# Approximate values from a learned model for materials that may not exist (not calculations)

With ML-DFT-r2SCAN, we obtain for a TiAl/BP (110) Schottky junction an interface energy of 0.79 J/m². Calculations on a nitrogen substitutional on sulfur in BaS2 (C2/c) with ML-r2SCAN+rVV10 with HSE06 band edges (remark: further charges may be stable) yield a transition level above valence band (0/-1) of 1.94 eV. Calculations on a (101) slab of C11H15NO5 (P2_1) with ML-r2SCAN+rVV10 yield an ionization energy of 5.83 eV. Calculations on Ti11Cu2O23 (P-1) with ML-r2SCAN+U yield a hole mass of 13.4 m_e. With ML-r2SCAN+rVV10, we obtain for Fm-3m LiF(100) on I-42d AgAlS2(110) (remark: this method failed a lab check) a work of separation of 0.44 J/m². Calculations on amorphous Co-Fe-P-Ta (27 at.% Fe, 17 at.% P and 15 at.% Ta, balance Co) with ML-DFT-r2SCAN (remark: a learned potential made the glass; the modulus is about 15% above a fully relaxed glass's) yield a Young's modulus of 168 GPa. Calculations on ordered Ba0.75Ca0.25Au (Im-3m) with ML-DFT-r2SCAN yield a bulk modulus of 39.6 GPa. Calculations on amorphous Si60B35Fe5 oxynitride with 15% N with ML-r2SCAN+rVV10 (remark: a learned potential made the glass) yield a Young's modulus of 65 GPa. Calculations on CaCd2O3 (P-3m1) (carriers: holes) with ML-HSE06 with spin-orbit coupling where it matters, averaged at 300 K, over all directions yield a mean hole mass in HSE06 of 1.53 mₑ. Calculations on amorphous S-Se-Ge (35 at.% Se and 14 at.% Ge, balance S) with ML-DFT-HSE06 (remark: a learned potential made the glass) yield an estimated gap without tail states of 2.76 eV. Calculations on Mg2Al2S5 (C2/m) with ML-DFT-r2SCAN yield an estimated band gap of 2.78 eV. Calculations on a (210) slab of TiFeRuAl (F-43m) with ML-DFT-r2SCAN yield a surface energy of 2.55 J/m2. Calculations on C12H17NO4 (C2/c) with ML-DFT-r2SCAN yield an electronic permittivity by r2SCAN of 2.60. With ML-DFT-r2SCAN, we obtain for a (010) slab of Ge2SiO6 (Ibam) (from the bulk band edges) an ionization energy of 9.10 eV. With ML-r2SCAN+rVV10, quasi-harmonic to first order, we obtain for Sr6SbTe2Ir3Se12 (P-1) a mean linear thermal expansion at 300 K by r2SCAN of 13.0 10⁻⁶/K. With ML-r2SCAN+rVV10, we obtain for Li3DyCl6 (P2_1/c) a shear modulus of 15.6 GPa. With ML-DFT-HSE06, we obtain for a (10-11) slab of BiI3 (R-3) (from the bulk band edges) an ionization energy of 6.87 eV. Calculations on AuSn5Ir (R-3m) with ML-DFT-r2SCAN yield an energy of formation of -0.10 eV/atom. With ML-DFT-r2SCAN, we obtain for Ga7RuPt11Rh7 (Pnma) (remark: without LO-TO splitting) a top optical phonon of 246 cm-1. Calculations on HfTi2Ni2N2Si4 (Pm) with ML-DFT-r2SCAN yield a bulk modulus of 187 GPa. With ML-PBEsol + spin-orbit coupling, we obtain for Fe3Pd2 (I4/mmm) a phonon-limited resistivity at 300 K of 4.38 μΩ cm. Calculations on Pa and Y on each other's sites in Ce7Y2Pt2Pa2O24 (Immm) (charge: 0) with ML-DFT-r2SCAN yield an energy to exchange two nearby atoms of -0.08 eV. Calculations on Li3V3Mo4P20 (Imm2) with ML-r2SCAN, quasi-harmonic to first order yield a mean linear thermal expansion at 300 K by r2SCAN of 9.0 10⁻⁶/K. Calculations on BaMnS2 (Cmcm) with ML-r2SCAN+rVV10 yield an estimated band gap of 1.79 eV.